# Predictions of a model fitted to DFT for possibly hypothetical materials (not first-principles results)

Q: What does ML-hybrid DFT (HSE06) give for AgSiAuO$_4$ [P1, No. 1]?
A: The estimated bandgap energy is 2.30 eV.

Task: estimate the ML model of a learned potential result for Al$_{0.58}$Ge$_{0.34}$Ta$_{0.08}$O$_{1.75}$ glass.
Answer: density ρ 3.71 g cm⁻³